Machine-learning estimates (not simulated directly):

formula  space group  system  theory  result
YScTe2S2  P1  (11-1) surface, from the bulk band edges  ML-r2SCAN+rVV10  ionization energy 5.31 eV
BaO$_4$Zn$_3$  Cm  -  ML-r2SCAN meta-GGA  high-frequency dielectric constant 4.20